Estimates for ideal, clean interfaces

surrogate r²SCAN+rVV10 predicts that P6/mmm YCu5(0001) on P63/mmc V2AlC(0001) has a separation work of 4.6 J/m2.

surrogate r²SCAN+rVV10 predicts that Co(0001) on MoSi-ended Mo3Si(001) (A15 structure) (remark: this method has passed no lab check, and failed one on pairs that react) has an ideal work of separation (W_sep) of 4.5 J/m2.

surrogate r²SCAN+rVV10 gives In(001) on SiGe(110) (remark: this method failed a lab check: work of separation) a separation work of 1.6 J/m2.

surrogate r²SCAN+rVV10 gives the Mo-terminated Mo₃Si(001)–Pt(001) interface (remark: this method has passed no lab check, and failed one on pairs that react) an ideal work of separation (W_sep) of 5.1 J/m2.